Estimates for ideal, clean interfaces

Within estimated r²SCAN+rVV10, Sn(110) on a SrCl2(110) substrate (remark: this method failed a lab check: work of separation) is found to have a work of separation of 0.29 J/m^2.